Machine-learning estimates, not calculations

Calculations on the Nb_Hf substitutional defect directly beside an interstitial Fe atom in monoclinic HfO2 (P21/c) with estimated HSE06 yield a binding energy of the complex formed via Nb_Hf(0) + Fe_i(0) → Nb_Hf–Fe_i(0) of 0.33 eV. With ML-estimated HSE06, we obtain for Be on Al's site next to Se on N's site in wurtzite AlN a charge-conserving binding energy for Be_Al(-1) + Se_N(+1) → Be_Al–Se_N(0) of 1.51 eV.